Q: What does ML-r²SCAN+rVV10 give for ordered Cd0.5Hg0.5Se (space group I-42d, #122)?
A: The hole effective mass mh* is 0.69 m_0.

Task: estimate the ML-r²SCAN+rVV10 result for RbCrP2Te5S2 (space group C2, #5).
Answer: hole effective mass mh* 1.35 m_0